Source of all values: a machine-learned model estimating the named method's output, not calculations or measurements. Some random noise has been added.

For reference, the ML-predicted DFT-r2SCAN interfacial dopant segregation energy for the W_i defect at the buried interface of Al₀.₇Ca₀.₃O₁.₃₅-covered SiGe₃(001) (remark: an idealized interface; a learned potential made the glass) is about -1.07 eV.
For the relaxed work of separation of In(101) on RuO₂(110) with B at 1.10 monolayer coverage between them (remark: not checked against measurements), ML-predicted DFT-r2SCAN yields 0.5 J/m^2.
ML-predicted DFT-HSE06 E_bind for neutral pair from neutral constituents (positive = bound) for In on Si's site next to interstitial Cu in diamond cubic Si (Fd-3m): about 1.1 eV.
Next is Sn substituting for Si paired with the B interstitial in zinc-blende Si0.5Ge0.5 (F-43m, ordered alloy structure), where ML-predicted DFT-HSE06 puts the binding energy Eb (neutral defects, energy cost of separating the pair) at 0.03 eV.
We consider interstitial Cr located at the Si(110)/Pt boundary (remark: an idealized interface), for which the ML-predicted DFT-r2SCAN bulk-to-interface segregation energy is -1.46 eV.
ML-predicted DFT-HSE06 predicts the attachment energy (one extra neutral interstitial joining a neutral cluster, positive if bound) for the complex formed when Cr at an interstitial site joins the dopant-decorated vacancy BiV in diamond-cubic Ge (Fd-3m) to be 2.0 eV.
The value we adopt for the ML-predicted r²SCAN+rVV10 relaxed separation work (lower of the values for leaving the impurity on the film or on the substrate) of Cu(001) on TaB(111) with a sheet density of 4.3e14 Mn atoms per cm² between them (remark: this method has passed no lab check, and failed one on pairs that react) is about 4.09 J/m^2.
Applied to a pair made of an iron substitutional and an iron substitutional in diamond-cubic germanium, ML-predicted DFT-HSE06 gives the binding energy (positive if they attract) (between neutral defects) as about 1.1 eV.
Evaluating the bulk-to-interface segregation energy for an interstitial F atom at the interface of SiGe(110) with an overlayer of Hf₅Ge₃ (remark: an idealized interface) with ML-predicted DFT-r2SCAN gives about -1.52 eV.
With exchange and correlation described by ML-predicted r²SCAN+rVV10, the relaxed interfacial work of separation for tungsten carbide-type TaN(101̄0) covered first with 9.9 S atoms per square nanometre and then with Bi(0001) (remark: this method has passed no lab check, and failed one on pairs that react) is about 0.7 J/m^2.
The relaxed separation energy per unit area for the TiN(001)/TiSi-terminated Ti₅Si₃(0001) interface with F at an areal density of 4.9 nm^-2 (remark: this method has passed no lab check, and failed one on pairs that react), according to ML-predicted r²SCAN+rVV10, is about 0.9 J/m^2.
The ML-predicted DFT-r2SCAN data give the solute segregation energy (energy with the dopant at its preferred interface site less that with it in the semiconductor) for a substitutional Sb atom at the interface between Re (hcp) and SiGe(110) (remark: an idealized interface) as about -0.73 eV.
In this work, the binding energy (positive if they attract) (between neutral defects) for the F_i-Sb_Ga complex in beta-gallium oxide at the ML-predicted DFT-HSE06 level is 3.7 eV.
What does ML-predicted DFT-HSE06 give for the Eb for neutral pair from neutral constituents (energy cost of separating the pair) of Cd_Si–Sc_Si in diamond cubic Si? 0.9 eV.
Estimated pairing energy (energy released on pairing) for neutral defects for Ba_B-Ti_i in zinc-blende boron monoarsenide (ML-predicted DFT-HSE06): 2.4 eV.
